Machine-learning estimates, not calculations

surrogate r²SCAN+rVV10 predicts that Pm-3m TbHg(111)/Pnnm InS(010) (remark: this method failed a lab check: work of separation) has a work of separation of 2.99 J/m². surrogate r²SCAN+rVV10 predicts that Ccce AuSn4(010)/P4/mmm MnPt(101) has a work of separation of 1.94 J/m². surrogate r²SCAN+rVV10 predicts that I4/mmm La2BiO2(103)/P4/mmm FePd(101) has a work of separation of 1.6 J/m². surrogate r²SCAN+rVV10 predicts that Pm-3m VIr3(110)/I4/mmm Hf3Te2(001) has a work of separation of 1.89 J/m².